Approximate values from a learned model for possibly hypothetical materials (not calculations).

ML-r²SCAN run on Zr4BiS5 (space group C2/m, No. 12), pair of Bi_S and S_Bi antisite defects, charge: 0 finished: formation energy of a close antisite pair = 1.92 eV
ML-r2SCAN with HSE06 band edges run on Sc3RuC4 on AlN(000-1) (remark: this method failed a lab check) finished: electron Schottky barrier = 1.62 eV
ML-HSE06+SOC run on Ga0.3125Al0.6875As–AlP0.5As0.5 heterointerface, (001) orientation, at the in-plane lattice constant of GaP0.625Sb0.375 (remark: this method failed a lab check) finished: valence band discontinuity ΔEv (positive if higher in Al0.6875Ga0.3125As) = 0.33 eV
ML-r2SCAN with HSE06 band edges run on LaInO3 (lanthanum indate) (space group Pnma, No. 62), europium atom occupying a lanthanum lattice site (Eu_La), at the allowed chemical potentials that minimize its formation energy (remark: further charges may be stable) finished: formation energy ΔEf with the Fermi level at the center of the bandgap = 0.21 eV
ML-r2SCAN+rVV10 run on Y2ZnS2O2 (space group P222_1, No. 17) finished: lattice contribution to the thermal conductivity at 300 K (directional average, single isotope per element, r2SCAN + BTE) = 5.4 W m⁻¹ K⁻¹
ML-HSE06 run on K2Cu2GeSe4 (space group P2/c, No. 13) finished: optical dielectric constant = 5.50
an ML model of a learned potential run on amorphous Mg56Si39Ta5 oxynitride with 8% N finished: mass density = 3.16 g/cc
ML-r2SCAN+rVV10 run on double-layer MgGa2Se4 (remark: this method failed a lab check) finished: W_sep = 0.246 J/m^2
ML-r2SCAN+rVV10 run on bilayer SiTe (remark: this method failed a lab check) finished: W_sep = 0.300 J/m^2
ML-r²SCAN run on Zr2Ti3B6 (space group Cmmm, No. 65), (131) surface finished: surface energy = 2.79 J/m^2
ML-r2SCAN+rVV10 run on bilayer Nb2RbTe4 (remark: this method failed a lab check) finished: W_sep = 0.378 J/m^2
ML-r2SCAN+D3 run on amorphous germanium-sulfur (52 at.% Ge and 48 at.% S) (remark: a learned potential made the glass) finished: predicted bandgap without tail states = 1.59 eV
ML-r2SCAN+U run on MgCu3Ni2Bi6O15 (space group C2/c, No. 15) finished: K0 = 85 GPa
ML-r2SCAN+rVV10 run on C12H19N3O5 (space group C2, No. 5) finished: average electron effective mass = 8.5 m_0
ML-r²SCAN run on Sn2MoO7 (space group P-1, No. 2), pair of Mo_Sn and Sn_Mo antisite defects, charge: 0 finished: formation energy of a close antisite pair = 1.59 eV
ML-r2SCAN+rVV10 run on cubic AuZn(110)/wurtz-kesterite Ag2ZnSiS4(010) (remark: this method failed a lab check) finished: ideal work of separation = 0.85 J/m^2